Machine-learning estimates for known or invented materials:

crystal & space group & system & functional & remark & result \\
\hline
amorphous Si69Ti31 oxide & - & - & ML-r2SCAN with HSE06's shift & a learned potential made the glass; this method failed a lab check & estimated Tauc-plot optical bandgap 4.82 eV \\
Tb$_5$S$_4$ & R-3m, rhombohedral & (10-110) facet & an ML model of the study of adsorption in HSE06 (starting from r2SCAN's structures) & - & E$_{ads}$(H) from HSE06 -0.87 eV \\
Ir(001) on Si2N2O(010) (sinoite structure) & - & - & ML-r2SCAN+rVV10 with HSE06 band edges & - & n-type barrier height 4.46 eV \\
P6/mmm ZrB2(10-11) on P2/c ScNbO4(010) & - & - & ML-r2SCAN+rVV10 with HSE06 band edges & this method failed a lab check & n-type barrier height 0.91 eV \\
CuMg3NdS5 & P1 & Mg on Cu's site & ML-HSE & further charges may be stable; 4f levels left out & transition level ε(+/0) measured from the VBM 2.45 eV \\
Cs$_2$Nb$_3$Cl$_9$ & C2/m, monoclinic & - & ML-HSE06 with spin-orbit coupling & - & estimated E$_{gap}$ 1.64 eV \\
Hf$_{27.1}$La$_{7.3}$Y$_{6.1}$O$_{29.7}$N$_{29.7}$ glass & - & - & ML-r2SCAN+rVV10 & a learned potential made the glass & tensile modulus 128 GPa \\
YbVO4 & I41/amd & (001) surface & ML-r²SCAN & - & specific surface energy 0.79 J m⁻² \\
CuPSe & Pnma, orthorhombic & - & ML-HSEsol & - & estimated E$_{gap}$ 0.06 eV \\
Mg$_2$Cu$_3$Ga & P4/mmm, tetragonal & - & ML-r2SCAN+rVV10 & - & bulk modulus K 93 GPa \\
interface of SrHf$_{0.25}$Ti$_{0.75}$O$_3$ with LaScO$_3$ grown on SrZr$_{0.5}$Hf$_{0.5}$O$_3$(001) & - & - & an ML model of a dielectric-dependent hybrid+SOC & this method failed a lab check & conduction band discontinuity ΔE$_c$ (positive if higher in LaScO$_3$) 2.37 eV \\
LuMgHgCuS$_4$ & P2/m, monoclinic & - & ML-HSEsol & without LO-TO splitting & highest-frequency Γ mode without LO–TO splitting 374 1/cm \\
AlV2FeO8 & P21/c & - & ML-r2SCAN+U and HSE06 & - & static relative permittivity 12.9 \\
FrV2SbO8 & Cc & - & ML-r²SCAN & - & static relative permittivity 9.4 \\
ZnIn$_4$As$_4$Se & I-4, tetragonal & - & ML-r²SCAN & - & high-frequency dielectric constant ε$_∞$ (r2SCAN) 12.1 \\
Cd$_5$Sn$_3$Ge$_2$P$_{10}$ & I-42d, tetragonal & Sn$_{\mathrm{P}}$ & ML-HSE & further charges may be stable & transition level ε(0/-) measured from the VBM 0.66 eV \\
R-3m NaErS2(0001) on P3121 GeO2(10-11) & - & - & ML-r2SCAN+rVV10 with HSE06 band edges & 4f levels left out & valence band discontinuity ΔE$_v$ (positive if higher in NaErS$_2$) 3.70 eV \\
Pb (111)/Bi$_2$O$_3$ (010) & - & - & ML-r2SCAN+rVV10 with HSE06 band edges & - & n-type barrier height 1.12 eV \\
largely disordered SrZr deposited on amorphous HfO$_2$ & - & - & ML-r²SCAN & a learned potential made the glass & work of separation with slabs frozen at the interface geometry 3.33 J m⁻² \\
AlMo$_4$Se$_8$ & F-43m, cubic & - & ML-HSE & - & estimated E$_{gap}$ 0.91 eV \\
In0.375Ga0.625P/Zn0.375Cd0.5Mg0.125S on GaAs(001) & - & - & ML-HSE06+SOC & this method failed a lab check & conduction band discontinuity ΔE$_c$ (positive if higher in Zn$_{0.375}$Cd$_{0.5}$Mg$_{0.125}$S) -0.38 eV \\
YGaS$_3$ & Cmcm, orthorhombic & - & ML-r2SCAN+rVV10 & - & bulk modulus K 74 GPa \\
I41md NbP(001) on P42/mnm SiS2(100) & - & - & ML-r2SCAN+rVV10 with HSE06 band edges & this method failed a lab check & n-type barrier height 0.82 eV \\
Hf$_2$TiN$_2$ & C2/m, monoclinic & neutral v$_{\mathrm{Ti}}$, in the titanium-rich limit & ML-r²SCAN & - & E$_{form}$ 3.07 eV \\
Sc$_4$Ru$_3$Al & Im-3m, cubic & - & ML-r²SCAN & - & G-modulus 59 GPa \\
R3m GeTe (11-20) covered by P6$_3$/mmc La (0001) & - & - & ML-r2SCAN+rVV10 & this method failed a lab check & separation work 2.31 J m⁻² \\
GaSb–amorphous Nb$_2$O$_5$ interface & - & - & ML-r2SCAN with hybrid band edges & a learned potential made the glass; this method failed a lab check & ΔE$_c$ (Nb$_2$O$_5$ minus GaSb) 0.67 eV \\
V & Im-3m, cubic & isolated La impurity & ML-r²SCAN & - & heat of solution ΔH$_{sol}$ from the pure element 3.38 eV \\
LaHfAsO6 & P312 & (11-20) surface & an ML model of the study of adsorption in HSE06+D4 (starting from r2SCAN's structures) & - & adsorption energy E$_{ads}$ of OH calculated using HSE06 with the D4 dispersion correction 0.99 eV \\
SrCdO2 & I4/mcm, No. 140 & (112)-oriented surface & ML-r²SCAN & - & valence band maximum below the vacuum level 4.22 eV \\
P4$_2$/mnm TaO$_2$ (100) on top of I4$_1$/a SrZnF$_4$ (101) & - & - & ML-r2SCAN+rVV10 with HSE06 band edges & this method failed a lab check & n-type barrier height 1.06 eV \\
TeSe$_4$ glass & - & - & ML-r2SCAN+D3 & a learned potential made the glass & estimated band gap excluding tail states 1.25 eV \\